Estimated by a model fitted to DFT

| crystal | symmetry | system | theory | remark | result |
|---|---|---|---|---|---|
| monoclinic ZrO2 | P21/c | Re on Zr's site next to interstitial F | estimated HSE06 | shallow levels aren't counted | -2/-3 ionization level above the VBM 5.02 eV |
| germanium | - | B_Ge-Cu_i complex | estimated HSE06 | - | complex binding energy with E_F at mid-gap 0.39 eV |
| cubic BAs | F-43m | nearest-neighbor pair of Ga replacing an As atom and F in place of one As atom | estimated HSE06 | - | reaction energy gain for F_As(0) + Ga_As(-2) → F_As–Ga_As(-2) 0.71 eV |
| 4H-SiC | P63mc | B on C's site next to Ba on C's site | surrogate HSE06 | - | energy released by the reaction B_C(+1) + Ba_C(+2) → B_C–Ba_C(+3) 1.28 eV |
| monoclinic HfO2 | - | substitutional As on the O site and Ba substituting for Hf side by side | ML-predicted HSE06 | - | charge-neutral pair binding energy 3.56 eV |
| Al2O3 | - | As_O–V_O pair in the -1 charge state, corundum | ML-HSE06 | - | activation energy for migration 4.79 eV |
| alpha-quartz SiO2 | P3221 | P_O substitution paired with a Li atom at an interstitial site | ML-HSE06 | shallow levels aren't counted | 0/-2 thermodynamic level below the CBM 0.34 eV |
| β-Si3N4 | - | nearest-neighbour configuration of the Zn-on-Si substitution and the B_Si substitutional defect | estimated HSE06 | - | pair binding energy for a Fermi level at the valence band's top 0.73 eV |